Estimates, from a fitted model

ML-estimated work function φ [electronvolts]:
HoPbHS$_2$ 4.11
sodium iron cobalt nitride NaFe$_{0.7}$Co$_{0.3}$N 2.74
MoCu$_3$ intermetallic 4.69
Rh$_{0.15}$Sr$_{0.85}$ intermetallic 2.58
SrAs2 3.71
gadolinium erbium silicide Gd$_{0.04}$Er$_{0.96}$Si$_{1.67}$ 4.04
Sr$_{1.1}$Ge$_{0.9}$N$_2$ 4.08
RbHfAsO$_4$ 4.04